Estimates from a network trained on simulations for real and hypothetical materials (not first-principles results)

We ran ML-DFT-r2SCAN on Au5Pb (P6/mmm, no. 191) and found that its shear modulus is 15.0 GPa. When a P interstitial (P_i) in Ba3In2P4 (Pnnm, no. 58) is calculated with ML-DFT-HSE06 (remark: further charges may be stable), the transition level above valence band (+1/0) is 0.57 eV. When the (01-11) face of Sc4Hf4C3 (P-3m1, no. 164) is calculated with ML-DFT-r2SCAN, the adsorption energy of F by r2SCAN is -3.43 eV. We ran an ML model of a learned potential on germanium-arsenic glass (14 at.% Ge and 86 at.% As) and found that its density is 4.61 g/cm³.